# Learned estimates of DFT results for real and hypothetical materials (not calculations)

At the ML-HSE06+SOC level, the AlAs–Si0.875Ge0.09375Sn0.03125 heterointerface grown on Si0.75Ge0.25(110) (remark: this method failed a lab check) shows a valence band offset ΔEv (positive if lower in Si0.875Ge0.09375Sn0.03125) of -0.34 eV.

At the ML-HSE06+SOC level, GaAs/Hg0.3125Zn0.6875S0.5Se0.5 on GaAs(001) (remark: this method failed a lab check) shows a valence band offset ΔEv (positive if lower in Hg0.3125Zn0.6875S0.5Se0.5) of 0.78 eV.

At the ML-HSE06+SOC level, the MgS0.1875Se0.8125–Cd0.875Mg0.125S0.8125Se0.1875 heterointerface grown on InSb(110) (remark: this method failed a lab check) shows a valence band offset ΔEv (positive if lower in Cd0.875Mg0.125S0.8125Se0.1875) of -0.36 eV.

According to ML-HSE06+SOC, Ga0.25Al0.75P/In0.625Ga0.375As on In0.3125Ga0.6875Sb(001) (remark: this method failed a lab check) has a valence band offset ΔEv (positive if lower in In0.625Ga0.375As) of -0.30 eV.

According to ML-HSE06+SOC, the In0.25Ga0.75Sb–AlAs0.3125Sb0.6875 heterointerface grown on GaSb(001) (remark: this method failed a lab check) has a valence band offset ΔEv (positive if lower in AlAs0.3125Sb0.6875) of 0.63 eV.

According to ML-HSE06+SOC, the AlAs0.875Sb0.125–Zn0.9375Mg0.0625Se heterointerface grown on In0.0625Al0.9375As(001) (remark: this method failed a lab check) has a valence band offset ΔEv (positive if lower in Zn0.9375Mg0.0625Se) of 0.78 eV.

According to ML-HSE06+SOC, the Al0.375Ga0.625As0.0625P0.9375–In0.375Ga0.625P heterointerface grown on GaAs(001) (remark: this method failed a lab check) has a valence band offset ΔEv (positive if lower in In0.375Ga0.625P) of -0.04 eV.

At the ML-HSE06+SOC level, the In0.625Ga0.375As–Al0.25Ga0.75As heterointerface grown on GaAs(001) (remark: this method failed a lab check) shows a valence band offset ΔEv (positive if lower in Al0.25Ga0.75As) of 0.37 eV.